Rough figures, taken from calculations and perturbed at random.

[approximate DFT-r2SCAN] The migration barrier ΔEm in all three dimensions (upper limit) for Sn interstitial migration in AlN (aluminium nitride) (q = 0) (remark: r2SCAN's barrier changed by +0.33 eV from the smaller supercell to the larger, so it may not be converged in the cell's size) is 1.9 eV.
Density functional theory with approximate DFT-r2SCAN puts the trap level Et − Ev (2+/3+) for La substituting for Al paired with a H interstitial defect in corundum (aluminum(III) oxide) (remark: the host may rearrange around La_Al–H_i(+3)) at about -0.95 eV.
This section concerns Al interstitial migration in β-trisilicon tetranitride (P6₃/m, q = +1), whose migration barrier height along [0 0 1] in approximate DFT-HSE06 is 0.27 eV.
We consider Al on La's site next to a vacancy of La in hexagonal La2O3 (P-3m1) (remark: the host may rearrange around Al_La–v_La(-1); Al_La–v_La can rearrange into a lower defect), for which the approximate DFT-r2SCAN metastable trap level Et − Ev (2-/-) is 1.3 eV.
The pair binding energy for neutral defects (positive = bound) that approximate DFT-HSE06 assigns to As substituting for N paired with Mg substituting for Ga in GaN (gallium mononitride) (remark: As_N–Mg_Ga can rearrange into a lower defect) is 0.8 eV.
For an interstitial lithium impurity at the film-substrate interface of Si₀.₅Ge₀.₅ on Si(111) (1.95·10¹⁴ at./cm²) (remark: the alloy is an ordered stand-in), the E_seg (relative to bulk Si₀.₅Ge₀.₅) expected from approximate DFT-HSE06 is 0.02 eV.
[approximate DFT-r2SCAN] The E_seg (relative to bulk InP) for carbon sitting on arsenic or phosphorus sites where the In₀.₅Al₀.₅As layer meets the underlying InP(001) (1.43·10¹⁴ at./cm²) is -0.2 eV.
As for diffusion of the Re_Ta-V_Ta complex in rocksalt tantalum(IV) carbide (Fm3̄m) (remark: The lowest form has the vacancy as far from the guest as the definition allows, so they may repel, and be kept together only by the definition), the energy of the highest-lying transition state in which the impurity atom moves with approximate DFT-r2SCAN comes out at about 4.1 eV.
The approximate r2SCAN+rVV10 with HSE06 band edges data give the n-type SBH for Fm-3m TiC(100) on C2/m MnPS3(001) (remark: this method failed a lab check: a barrier's change between two metals on one substrate) as about 0.6 eV.
For a system consisting of a Σ3(111) grain boundary in Cu with C at interstitial site 1, the approximate r2SCAN (Ansatz, relaxing) segregation energy normalised per defect is about 0.56 eV.
In the case of GeSe on InSe, the conduction band discontinuity ΔEc (positive if higher in GeSe) from approximate r2SCAN+rVV10 with HSE06 band edges is about 1.2 eV.
Turning to As substituting for Ge paired with a Ge vacancy in rutile germanium(IV) oxide (P4₂/mnm) (remark: the host may rearrange around As_Ge–v_Ge(0); As_Ge–v_Ge can rearrange into a lower defect; v_Ge(0) can rearrange into a lower defect; the host may rearrange around v_Ge(0); v_Ge can rearrange into a lower defect), the approximate DFT-HSE06 pair binding energy for neutral defects (positive = bound) amounts to 3.57 eV.
Here the work per unit area to separate the interface into two free surfaces for a hexagonal Si₃N₄ (0001)/NiBr₂ (0001) junction is given by approximate r2SCAN+rVV10 as about 0.2 J/m².
Going by approximate r2SCAN+rVV10 with HSE06 band edges, the valence band discontinuity ΔEv (positive if higher in ZrSeS) for a vertical LaOI/ZrSeS heterostructure of monolayers (remark: this method failed a lab check: barrier for holes) should be about 0.70 eV.
The value we adopt for the approximate r2SCAN+rVV10 with HSE06 band edges conduction band discontinuity ΔEc (positive if higher in PtSe₂) of a vertical PtSe₂/BiClTe heterostructure of monolayers is about 0.18 eV.
According to approximate r2SCAN+rVV10 with HSE06 band edges, the conduction band discontinuity ΔEc (positive if higher in Pr₂O₃) for P-3m1 Pr2O3(0001) on F-43m ZnSe(111)A (remark: 4f levels left out) equals about 0.4 eV.
With exchange and correlation described by approximate DFT-r2SCAN, the most negative segregation energy for the W host with Zr solute at T = 650 K is about -0.84 eV.
